Estimates, from a fitted model

# ML-estimated thermal conductivity κ [W/mK]; ML-estimated rigidity modulus [GPa]
Fe4LaC12 is 9, 86
BiCoTi is 14, 62
Ag2SiS3 is 0.27, 15.8
NbNaCs2S4 is 0.75, 7.5
CuIn0.85Ga0.15Te2 is 3.2, 20.3
Rb2TeO2 is 1.1, 15.1
FeMnSb2SeS7 is 1.6, 20.8
Fe4GdB12 is 17, 159
AgPbTaS5 (C2/c) is 0.78, 16.6
SnNi2 is 30, 49.5
Ag5RbTe3 (P42/mnm) is 0.19, 11.6
YSbO4 is 5.6, 69
Fe3TbP3HO13 is 2.4, 49.4
Ta4.87Ti3.13O0.02 (Im-3m) is 14, 36.3
PdEuS3 (P63cm) is 3.0, 25.3
Li0.79Ag0.21InSe2 is 2.2, 16.0